# Machine-learning estimates for possibly hypothetical materials (not calculations)

GaAs0.0625Sb0.9375/Cd0.375Mg0.625S0.3125Se0.6875 on GaSb(001); ML-HSE06 with spin–orbit coupling (remark: this method failed a lab check); conduction band discontinuity ΔE_c (positive if higher in Cd0.375Mg0.625S0.3125Se0.6875): 0.01 eV